Estimates for ideal, clean interfaces

Task: estimate the ML-estimated r2SCAN+rVV10 result for I41md NbAs(001) on Pnma IrSi(011).
Answer: work of separation 4.47 J m-2

Q: What does ML-estimated r2SCAN+rVV10 give for cubic LiBr(100) on top of tetragonal AuI(001)?
A: The work of separation is 0.18 J m-2.

Q: What does ML-estimated r2SCAN+rVV10 give for P-3m1 Ni2In3(10-10) on P63/mmc LiNbO2(0001) (remark: this method failed a lab check: work of separation)?
A: The work of separation is 1.15 J m-2.

Q: What does ML-estimated r2SCAN+rVV10 give for tetragonal MoSi2(001) on top of trigonal CaI2(0001) (remark: this method failed a lab check: work of separation)?
A: The work of separation is 0.34 J m-2.